crystal & symmetry & theory & reflectance (633 nm) [%] \\
\hline
SbZr4Zn & P4/mmm & ML-r2SCAN & 54 \\
TiMnGaC & P-3m1 & ML-r2SCAN & 52 \\
Nb$_{5}$Mn & Cmmm & ML-r2SCAN & 64 \\
InFe₂Sm & Fm3̄m & ML-r2SCAN & 54 \\
ScNi$_{3}$H$_{4}$Pt$_{3}$N$_{4}$ & P3m1 & ML-r2SCAN & 42 \\
Zn$_{14}$WGe & Cmmm & ML-r2SCAN & 65 \\
Cu2Pd3GaAl4 & P-4m2 & ML-r2SCAN & 59 \\
MnSnGe & P6$_{3}$/mmc & ML-r2SCAN & 66 \\